Estimated by a model fitted to DFT

formula  system  functional  pair binding energy for Cu_Hf[1-] + Mg_Hf[2-] ⇌ (Cu_Hf-Mg_Hf)[3-] (> 0 is attractive) [eV]
monoclinic HfO₂  pair made of copper substituting for hafnium and magnesium substituting for hafnium  surrogate HSE  0.23